Estimates from a network trained on simulations (not simulated directly):

RhPd₂Pt₆ [C2/m], (201̄) slab by ML-RPBE => adsorption energy of N by RPBE 0.39 eV
L12 CuAu₃, (310) slab by ML-BEEF-vdW, on RPBE's structures => adsorption energy of O by BEEF-vdW 1.68 eV
La₈Bi₃N₃ [C2], (111) slab by ML-RPBE => adsorption energy of OH by RPBE -2.31 eV
Pd15Cd12Al2As2 [P2/m], (010) surface by ML-RPBE => adsorption energy of NH2 by RPBE 0.39 eV
ScRh₂Pb [Fm3̄m], (111) slab by ML-RPBE => adsorption energy of N by RPBE -0.10 eV
Ni₁₃ZnGe₈ [P3₁21], (101̄2) slab by ML-RPBE => adsorption energy of H by RPBE -0.50 eV
BiNb₆Te₈ [P6̄], (101̄0) slab by ML-RPBE => adsorption energy of C by RPBE 1.97 eV
BeMo₃C₃ [Pmma], (211) slab by ML-RPBE => adsorption energy of H by RPBE -0.74 eV
V₂ZnFe₆Ru₃ [Ima2], (110) slab by ML-BEEF-vdW, on RPBE's structures => adsorption energy of O by BEEF-vdW -1.43 eV
Th₅Ge₄Te [Immm], (010) slab by ML-BEEF-vdW, on RPBE's structures => adsorption energy of O by BEEF-vdW -1.71 eV
La2Rh2Sb [Immm], (001) surface by ML-RPBE => adsorption energy of H by RPBE -0.26 eV
Zr₃₃Al₂Zn₂₈Ni₁₅ [Amm2], (140) slab by an ML model of the study of adsorption in HSE06+D4 (starting from r²SCAN's structures) => adsorption energy of COOH by HSE06+D4 -2.87 eV
ZrGe8Si3S24 [P1], (100) surface by an ML model of the study of adsorption in HSE06+D4 (starting from r²SCAN+rVV10's structures) => adsorption energy of CO by HSE06+D4 -0.46 eV
Fe₂Ir₅ [C2/m], (112) slab by an ML model of the study of adsorption in HSE06 (starting from r²SCAN's structures) => adsorption energy of S by HSE06 -2.16 eV
Pr₂CoC [Cmcm], (110) slab by ML-r²SCAN => adsorption energy of CH3 by r2SCAN -0.11 eV
Zn₂AsN₃ [Cmc2₁], (110) slab by ML-RPBE => adsorption energy of CO by RPBE -0.66 eV